strontium beryllium copper selenide (Sr2Be2Cu2Se5) [#149] | ML-r²SCAN and r²SCAN+rVV10 | static dielectric constant κ 11.0
calcium beryllium tin phosphide (CaBeSn2P4) [#82] | ML-DFT-r2SCAN | static dielectric constant κ 13.9
strontium uranium sulfide (SrU2S5) [#14] | ML-DFT-r2SCAN | static dielectric constant κ 22.1
iron palladium fluoride (FePdF5) [#1] | ML-r²SCAN+U and HSE06 | static dielectric constant κ 6.8
Sr2TeCl2 [#164] | ML-r²SCAN and r²SCAN+rVV10 | static dielectric constant κ 7.9
copper beryllium tin selenide (Cu2BeSnSe4) [#121] | ML-DFT-r2SCAN | static dielectric constant κ 13.3
NH4ZnBr3 [#1] | ML-DFT-r2SCAN | static dielectric constant κ 6.20
Ti15CrO32 [P1] | ML-r²SCAN+U and HSE06 | static dielectric constant κ 51.6
caesium superoxide [#58] | ML-r²SCAN and HSE06 | static dielectric constant κ 5.76
Mg2ScPN4 [#31] | ML-DFT-r2SCAN | static dielectric constant κ 10.4
Ba(N3)Cl [#194] | ML-DFT-HSE06 | static dielectric constant κ 8.8
manganese zinc iridium oxide (Mn2Zn3Ir2O8) [#227] | ML-r²SCAN+U and HSE06 | static dielectric constant κ 12.7
Sr4Ga12CuTeO26 [#6] | ML-DFT-r2SCAN | static dielectric constant κ 13.7
zinc scandium aluminum sulfide (ZnScAlS4) [#74] | ML-DFT-r2SCAN | static dielectric constant κ 13.7
YGaO3 [P63/mmc] | ML-DFT-r2SCAN | static dielectric constant κ 18.5
Sr3Cr2Si3O12 [#230] | ML-r²SCAN+U and HSE06 | static dielectric constant κ 8.9
Zn2HfGeO6 [#2] | ML-r²SCANh | static dielectric constant κ 14.8
C14H16N2O6S2 [#14] | ML-DFT-r2SCAN | static dielectric constant κ 4.22
Sc2TiO5 [Pnma] | ML-DFT-r2SCAN | static dielectric constant κ 27.0
MgGa2Al4SiN8 [#6] | ML-DFT-r2SCAN | static dielectric constant κ 8.7
RbSiAsTe [#186] | ML-DFT-r2SCAN | static dielectric constant κ 9.3
zinc aluminum oxide (ZnAl10O16) [#160] | ML-DFT-r2SCAN | static dielectric constant κ 8.7
magnesium chromium sulfide (Mg3Cr2S6) [#163] | ML-DFT-r2SCAN | static dielectric constant κ 14.8
lanthanum silver tin selenide (La3AgSnSe7) [#173] | ML-DFT-r2SCAN | static dielectric constant κ 17.5
Co7TaO12 [P1] | ML-r²SCAN and HSE06 | static dielectric constant κ 13.6
Sr4In2Te2Se5 [P4/mbm] | ML-r²SCAN and r²SCAN+rVV10 | static dielectric constant κ 13.9
Ga2TeSe4 [I4/m] | ML-r²SCAN and r²SCAN+rVV10 | static dielectric constant κ 19.2
Co(NH3)2Br2 [#12] | ML-r²SCAN+U+rVV10 and HSE06 | static dielectric constant κ 5.68
MgBe4CN2 [P63/mmc] | ML-DFT-r2SCAN | static dielectric constant κ 14.8
KAs2Se6 [#146] | ML-r²SCAN and r²SCAN+rVV10 | static dielectric constant κ 10.6
cesium vanadium oxide (Cs2V5O13) [#107] | ML-r²SCAN+U and HSE06 | static dielectric constant κ 7.3
HgAsP [#1] | ML-DFT-r2SCAN | static dielectric constant κ 18.1